amorphous SiO2/HfO2 with a mixed-oxide dipole layer (75% Ta, 25% Yb) was studied in ML-r2SCAN (remark: a learned potential made the glass; this method failed a lab check; the HfO2 is largely crystalline), where its ΔVT equals -0.117 V.
amorphous SiO2/HfO2 with a mixed-oxide dipole layer (50% B, 50% Sc) was studied in ML-r2SCAN (remark: a learned potential made the glass; this method failed a lab check; the HfO2 is largely crystalline), where its ΔVT equals -0.173 V.
amorphous SiO2/HfO2 with an oxide layer of 50% Ac and 50% Tm was studied in ML-r2SCAN (remark: a learned potential made the glass; this method failed a lab check; the HfO2 is largely crystalline), where its ΔVT equals -0.433 V.
amorphous SiO2/HfO2 with an oxide layer of 50% Ga and 50% Ho was studied in ML-r2SCAN (remark: a learned potential made the glass; this method failed a lab check; the HfO2 is largely crystalline), where its ΔVT equals -0.146 V.
Within ML-r2SCAN, a-SiO2/InO_x/a-HfO2 (remark: a learned potential made the glass; this method failed a lab check; the HfO2 is largely crystalline) is found to have a ΔVT of -0.168 V.
amorphous SiO2/HfO2 with an oxide layer of 75% In and 25% Gd was studied in ML-r2SCAN (remark: a learned potential made the glass; this method failed a lab check; the HfO2 is largely crystalline), where its ΔVT equals -0.222 V.
amorphous SiO2/HfO2 with an oxide layer of 75% Ga and 25% Ba was studied in ML-r2SCAN (remark: a learned potential made the glass; this method failed a lab check; the HfO2 is largely crystalline), where its ΔVT equals -0.409 V.
Within ML-r2SCAN, amorphous SiO2/HfO2 with a mixed-oxide dipole layer (75% P, 25% Yb) (remark: a learned potential made the glass; this method failed a lab check; the HfO2 is largely crystalline) is found to have a ΔVT of -0.346 V.
amorphous SiO2/HfO2 with a mixed-oxide dipole layer (50% Mg, 50% Zr) was studied in ML-r2SCAN (remark: a learned potential made the glass; this method failed a lab check; the HfO2 is largely crystalline), where its ΔVT equals -0.186 V.
amorphous SiO2/HfO2 with an oxide layer of 75% Yb and 25% Pb was studied in ML-r2SCAN (remark: a learned potential made the glass; this method failed a lab check; the HfO2 is largely crystalline), where its ΔVT equals -0.446 V.
Within ML-r2SCAN, amorphous SiO2/HfO2 with a mixed-oxide dipole layer (50% Ge, 50% Hg) (remark: a learned potential made the glass; this method failed a lab check; the HfO2 is largely crystalline) is found to have a ΔVT of -0.556 V.
amorphous SiO2/HfO2 with a mixed-oxide dipole layer (50% Ca, 50% In) was studied in ML-r2SCAN (remark: a learned potential made the glass; this method failed a lab check; the HfO2 is largely crystalline), where its ΔVT equals -0.582 V.
amorphous SiO2/HfO2 with an oxide layer of 50% Be and 50% Nb, at 3.6×10¹⁴ cations/cm² was studied in ML-r2SCAN (remark: a learned potential made the glass; this method failed a lab check; the HfO2 is largely crystalline), where its ΔVT equals -0.029 V.
Within ML-r2SCAN, amorphous SiO2/HfO2 with a mixed-oxide dipole layer (50% Be, 50% Sr) (remark: a learned potential made the glass; this method failed a lab check; the HfO2 is largely crystalline) is found to have a ΔVT of -0.661 V.
amorphous SiO2/HfO2 with a mixed-oxide dipole layer (50% Cs, 50% Lu) was studied in ML-r2SCAN (remark: a learned potential made the glass; this method failed a lab check; the HfO2 is largely crystalline), where its ΔVT equals -1.094 V.
Within ML-r2SCAN, amorphous SiO2/HfO2 with a mixed-oxide dipole layer (75% Ta, 25% V) (remark: a learned potential made the glass; this method failed a lab check; the HfO2 is largely crystalline) is found to have a ΔVT of -0.285 V.
Within ML-r2SCAN, amorphous SiO2/HfO2 with an oxide layer of 75% W and 25% Y (remark: a learned potential made the glass; this method failed a lab check; the HfO2 is largely crystalline) is found to have a ΔVT of -0.220 V.
Within ML-r2SCAN, a-SiO2/a-HfO2 (oxide layer: 50% Ge + 50% Y, 3.6×10¹⁴ cations/cm²) (remark: a learned potential made the glass; this method failed a lab check; the HfO2 is largely crystalline) is found to have a ΔVT of -0.190 V.
Within ML-r2SCAN, amorphous SiO2/HfO2 with an oxide layer of 75% Y and 25% Ra (remark: a learned potential made the glass; this method failed a lab check; the HfO2 is largely crystalline) is found to have a ΔVT of -0.636 V.
amorphous SiO2/HfO2 with an oxide layer of 75% Bi and 25% Gd was studied in ML-r2SCAN (remark: a learned potential made the glass; this method failed a lab check; the HfO2 is largely crystalline), where its ΔVT equals -0.667 V.
Within ML-r2SCAN, amorphous SiO2/HfO2 with a mixed-oxide dipole layer (75% Ca, 25% In) (remark: a learned potential made the glass; this method failed a lab check; the HfO2 is largely crystalline) is found to have a ΔVT of -0.733 V.
amorphous SiO2/HfO2 with a mixed-oxide dipole layer (50% In, 50% Th) was studied in ML-r2SCAN (remark: a learned potential made the glass; this method failed a lab check; the HfO2 is largely crystalline), where its ΔVT equals -0.214 V.
Within ML-r2SCAN, amorphous SiO2/HfO2 with a mixed-oxide dipole layer (75% Be, 25% Eu) (remark: a learned potential made the glass; this method failed a lab check; the HfO2 is largely crystalline) is found to have a ΔVT of -0.065 V.
amorphous SiO2/HfO2 with a mixed-oxide dipole layer (50% Eu, 50% Gd) was studied in ML-r2SCAN (remark: a learned potential made the glass; this method failed a lab check; the HfO2 is largely crystalline), where its ΔVT equals -0.451 V.